Rough figures, taken from calculations and perturbed at random

| Formula | Space group | System | Theory | Transition level for +1/0 relative to the VBM [eV] |
|---|---|---|---|---|
| 4H-SiC | P63mc | Ga_Si-S_C pair | approximate HSE06 | 3.17 |